Estimates, from a fitted model

For each compound: ML-estimated static dielectric constant; ML-estimated formation energy [eV atom⁻¹]
Na<sub>3</sub>Mg<sub>4</sub>Ta<sub>3</sub>Ni<sub>2</sub>O<sub>15</sub>: 13.2 -2.68